Machine-learning estimates, not calculations

{"formula": "BeSe(110)/AgGaTe₂(110) interface", "xc": "estimated r²SCAN+rVV10", "ideal work of separation [J m⁻²]": 0.21}
{"formula": "CoAl(100)/InAs(110) interface", "xc": "estimated r²SCAN+rVV10", "remark": "this method failed a lab check: work of separation", "ideal work of separation [J m⁻²]": 3.07}
{"formula": "trigonal La₂O₃(0001)/GdNbO₄(010) interface", "xc": "estimated r²SCAN+rVV10", "ideal work of separation [J m⁻²]": 1.49}
{"formula": "LiNbO₂(0001)/BiNbO₄(100) interface", "xc": "estimated r²SCAN+rVV10", "ideal work of separation [J m⁻²]": 1.14}
{"formula": "CaAg(010)/TiB(001) interface", "xc": "estimated r²SCAN+rVV10", "ideal work of separation [J m⁻²]": 2.14}
{"formula": "Ni₃Si(100)/Al(100) interface", "xc": "estimated r²SCAN+rVV10", "ideal work of separation [J m⁻²]": 4.94}
{"formula": "R-3 Mo3Te4(01-12) on Fm-3m DyH2(110)", "xc": "estimated r²SCAN+rVV10", "ideal work of separation [J m⁻²]": 1.33}
{"formula": "PdGe(011)/YB₄(100) interface", "xc": "estimated r²SCAN+rVV10", "ideal work of separation [J m⁻²]": 2.21}
{"formula": "CaCd₂As₂(0001)/Rb₂P₃(111) interface", "xc": "estimated r²SCAN+rVV10", "ideal work of separation [J m⁻²]": 0.49}
{"formula": "Ca(111) on Ta2C(01−11) (anti-CdI2 structure)", "xc": "estimated r²SCAN+rVV10", "remark": "this method has passed no lab check, and failed one on pairs that react", "ideal work of separation [J m⁻²]": 2.02}
{"formula": "hexagonal BN(0001)/Ca₂Ge(100) interface", "xc": "estimated r²SCAN+rVV10", "ideal work of separation [J m⁻²]": 0.32}
{"formula": "TaRu(101)/PaIr₃(111) interface", "xc": "estimated r²SCAN+rVV10", "ideal work of separation [J m⁻²]": 4.67}
{"formula": "Ho(0001)/ScNi₂(110) interface", "xc": "estimated r²SCAN+rVV10", "ideal work of separation [J m⁻²]": 3.55}
{"formula": "Fm-3m NbC(100) on Cmc21 Si2N2O(110)", "xc": "estimated r²SCAN+rVV10", "remark": "this method failed a lab check: work of separation", "ideal work of separation [J m⁻²]": 1.33}
{"formula": "NdSb(100)/RbBr(100) interface", "xc": "estimated r²SCAN+rVV10", "remark": "this method failed a lab check: work of separation", "ideal work of separation [J m⁻²]": 0.21}
{"formula": "NiAl(110)/PdCu₃(100) interface", "xc": "estimated r²SCAN+rVV10", "ideal work of separation [J m⁻²]": 3.33}